Neither calculated nor measured, every value below is a machine-learned model's estimate of what the named method would find. Some random noise has been added.

The surrogate r2SCAN functional places the interface segregation energy (lowest-energy interface site minus semiconductor bulk site) for Se on a host lattice site where Er3Si5 meets Ge(110) (remark: an idealized interface) at -3.8 eV.
The surrogate r2SCAN prediction for the interface segregation energy (lowest-energy interface site minus semiconductor bulk site) of an interface between VH2 (relaxed from COD 1538936) and Si(001) containing an extra Ag atom between lattice sites (remark: an idealized interface) is about -2.3 eV.
Method: surrogate r2SCAN; property: interfacial dopant segregation energy; structure: the In-on-Ge substitution where Hf meets Ge(001) (remark: an idealized interface); value: -1.0 eV.
The surrogate r2SCAN functional places the interfacial dopant segregation energy for a single Na interstitial at the plane of contact between Zn (hcp) and SiGe(001) (remark: an idealized interface) at about -2.0 eV.
Surrogate r2SCAN puts the interfacial segregation energy (energy at the preferred interface site, taking the semiconductor interior as zero) for an extra Cu atom between lattice sites in the interfacial region of Zr2Si/Ge(111) (remark: an idealized interface) at -2.88 eV.
Based on surrogate r2SCAN, the segregation energy for a single Ge atom replacing Si at the boundary between Si(001) and a film of Cr (remark: an idealized interface) is estimated at 0.1 eV.
Using surrogate r2SCAN, we find that the energy of segregation (dopant at the optimal interface site minus dopant in the semiconductor) for an extra Pt atom between lattice sites where Ta meets Si(110) (remark: an idealized interface) is -3.00 eV.
Using surrogate r2SCAN, we find that the minimum segregation energy (interface minus semiconductor interior, at the most favourable site) for a single Ru interstitial at an interface site in the NbB/Ge(111) stack (remark: an idealized interface) is about -2.4 eV.
For reference, the surrogate r2SCAN interfacial dopant segregation energy for amorphous Sc0.9Hf0.1O1.55 on Si(001) with the Be_Si substitutional defect at the interface (remark: an idealized interface; a learned potential made the glass) is -1.5 eV.
We consider substitutional Sb at the buried interface of Sr (fcc)-covered Si(110) (remark: an idealized interface), for which the surrogate r2SCAN segregation energy (dopant energy at the best interface site minus that inside the semiconductor) is -1.2 eV.
Entry for the O_i defect at the boundary between Ge(001) and a film of Hf2Si (remark: an idealized interface): surrogate r2SCAN segregation energy (dopant energy at the best interface site minus that inside the semiconductor) = -2.0 eV.
With surrogate r2SCAN, the dopant segregation energy for S on a host lattice site at the interface between ZrSi2 and SiGe(001) (remark: an idealized interface) is about -2.32 eV.
Property: segregation energy (final minus initial energy as the dopant leaves the semiconductor interior for the best interface site); system: the Li interstitial at the interface of SiGe(110) with an overlayer of TiPt8 (remark: an idealized interface); surrogate r2SCAN value: -1.0 eV.
System: the Ni3Ge/Si(110) heterointerface hosting the Pd interstitial (remark: an idealized interface); functional: surrogate r2SCAN; minimum segregation energy (interface minus semiconductor interior, at the most favourable site): about -1.79 eV.
